Estimated by a model fitted to DFT

A Li-on-Cd substitution paired with a Ga-on-Cd substitution in CdTe was studied in ML-HSE06, where its binding energy of the complex (positive if bound) for Ga(Cd) (q = +1) + Li(Cd) (q = -1) -> (Ga(Cd)–Li(Cd)) (q = 0) equals 0.32 eV. A Na-on-Si substitution paired with a B-on-Si substitution in low quartz (SiO2) was studied in surrogate HSE06, where its binding energy of the complex (positive if bound) for B(Si) (q = -1) + Na(Si) (q = -2) -> (B(Si)–Na(Si)) (q = -3) equals -0.32 eV. Within ML-predicted HSE06, a S-on-C substitution paired with a Bi-on-Si substitution in 4H-SiC is found to have a binding energy of the complex (positive if bound) for neutral defects of 1.78 eV. A Na interstitial paired with a Mg-on-Mo substitution in molybdenite (MoS2) (#194) was studied in ML-predicted HSE06, where its binding energy of the complex (positive if bound) for Mg(Mo) (q = -3) + Na(i) (q = +1) -> (Mg(Mo)–Na(i)) (q = -2) equals 1.34 eV.